Estimated by a model fitted to DFT

2H-S₂W in P6₃/mmc, pair made of a W-site vacancy and an As atom occupying a W lattice site by surrogate HSE06 (remark: shallow levels aren't counted) -> (-/2-) level relative to the valence band maximum 0.76 eV
wurtzite AlN, pair made of a native N interstitial and a K interstitial by estimated HSE06 (remark: shallow levels aren't counted) -> (+/0) level relative to the valence band maximum 1.99 eV
monoclinic Ga₂O₃, pair made of a Ga-site vacancy and a Li atom occupying a Ga lattice site by ML-HSE06 (remark: shallow levels aren't counted) -> (0/-) level relative to the valence band maximum 1.77 eV
monoclinic HfO2 in P21/c, interstitial Cu next to interstitial Na by ML-estimated HSE06 (remark: shallow levels aren't counted) -> (2+/0) level relative to the valence band maximum 4.53 eV
Si-I, pair made of a Mn interstitial and substitutional Ge by ML-predicted HSE06 (remark: shallow levels aren't counted) -> (2+/+) level relative to the valence band maximum 0.34 eV
sapphire (Al₂O₃), pair made of a Te atom occupying an O lattice site and an As atom occupying an O lattice site by ML-predicted HSE06 (remark: shallow levels aren't counted) -> (2+/+) level relative to the valence band maximum 2.25 eV
monoclinic O₂Zr, pair made of a native O interstitial and a La atom occupying a Zr lattice site by ML-predicted HSE06 (remark: shallow levels aren't counted) -> (+/-) level relative to the valence band maximum 1.29 eV
β-N₄Si₃, pair made of a Fe interstitial and a Nb atom occupying a Si lattice site by estimated HSE06 (remark: shallow levels aren't counted) -> (3+/2+) level relative to the valence band maximum 0 eV
HfSiO4 in I41/amd, Be on Si's site next to N on O's site by surrogate HSE06 (remark: shallow levels aren't counted) -> (+/0) level relative to the valence band maximum 2.25 eV
3C-CSi in F-43m, pair made of a N interstitial and a Co atom occupying a C lattice site by ML-estimated HSE06 (remark: shallow levels aren't counted) -> (2+/+) level relative to the valence band maximum 1 eV
α-quartz O₂Si in P3₂21, pair made of a Li interstitial and a Ge atom occupying a Si lattice site by ML-estimated HSE06 (remark: shallow levels aren't counted) -> (+/-) level relative to the valence band maximum 5.45 eV